Estimates, from a fitted model

For each compound: ML-estimated melting point [K]; ML-estimated volume per atom [Å³]
Gd0.75Ce0.25S1.01N0.015 is 2405, 22.4
iridium(IV) fluoride is 594, 12.98
Na2AgI3 is 710, 33.9
Al1.45Ga0.55Se3 is 1317, 24.6
CeSc4GeC3 is 1985, 16.96
Pr4Bi3 is 1895, 31.6
BeS4Sc2 [Pnma] is 1761, 19.38
Ge2Os is 1553, 15.52
CsRb2InCl6 [Fm-3m] is 956, 32.9
Li2H6SN4 is 426, 9.56
CuI2 is 649, 32.1
NdP3 [Pm-3m] is 1506, 20.4
Zr3Ni [Pm-3n] is 1439, 19.80
Ca0.83Sr0.17F2 is 1524, 13.90
CaV is 1221, 26.8
Ir0.91TeSe is 1497, 21.3
K3GaP2 is 997, 30.2
SrAl3 is 1275, 22.8
LaPdSe4 is 1281, 24.3
Ba6Co25Se27 is 1303, 19.67
CdGa1.97In0.03Se4 is 1268, 25.4
Yb2C2O7 is 1603, 11.47
TlPd is 1078, 19.85
K4HgBr6 is 722, 33.7